compound  space group  system  functional  remark  result
Hf$_{2}$O$_{6}$Zr  Pca2$_{1}$  -  ML-r2SCAN  without LO-TO splitting  highest optical phonon frequency at Γ 764 cm^-1
Mo$_{2}$O$_{24}$Sc$_{9}$Y$_{3}$  R$\bar{3}$  vacancy-mediated oxygen self-diffusion, ion charge: -2, path: the easiest  ML-r²SCAN on a learned potential's paths  -  migration barrier 0.90 eV
YNbAsO  P4/nmm  -  ML-HSE06  -  predicted energy gap 0.00 eV
Hg2TeS  P42/n  -  ML-r2SCAN  -  B$_{0}$ 23.6 GPa
InGa3Te4  P21/c  -  ML-r²SCAN+rVV10  -  CBM effective mass 0.38 m0
CuSe$_{3}$SrY(010) slab  Pnma  -  ML-r²SCAN+rVV10  -  valence band maximum below the vacuum level 3.20 eV
BeF$_{10}$Zr$_{2}$  C2/c  V$_{\mathrm{F}}$ defect  ML-HSE06  further charges may be stable  (1+/0) thermodynamic transition level above the valence band edge 7.05 eV
Ir(111) on MoB(112) (α-MoB structure)  -  -  ML-r²SCAN+rVV10  this method failed a lab check  W$_{sep}$ 4.84 J/m^2